Machine-learning estimates, not calculations

ML-r²SCAN+rVV10 predicts that Fd-3m Fe3O4(110) on Pm-3m FeRh(110) has a work of separation of 2.57 J/m².
ML-r²SCAN+rVV10 predicts that a L12 NbIr3(111)/rhombohedral indium monoselenide (0001) junction (remark: this method failed a lab check: work of separation) has a work of separation of 1.15 J/m².
ML-r²SCAN+rVV10 gives the interface between magnesium(0001) and zinc metatitanate (10−14) (remark: this method failed a lab check: a work of adhesion's change between two substrates) a work of separation of 1.2 J/m².
ML-r²SCAN+rVV10 predicts that a L12 HfIr3(110)/face-centered cubic silver(100) junction has a work of separation of 3.34 J/m².
ML-r²SCAN+rVV10 predicts that a C49 zirconium disilicide (001)/cubic TiIr3(110) junction has a work of separation of 4.56 J/m².
ML-r²SCAN+rVV10 gives a cubic TaIr3(110)/cubic lead sulfide (100) junction (remark: this method failed a lab check: work of separation) a work of separation of 2.45 J/m².
ML-r²SCAN+rVV10 predicts that a cubic Mo3Ge(100)/rhombohedral trinickel diselenide (11-20) junction has a work of separation of 4.46 J/m².
ML-r²SCAN+rVV10 predicts that a tetragonal cobalt distannide (101)/WC-type molybdenum phosphide (10-11) junction has a work of separation of 2.71 J/m².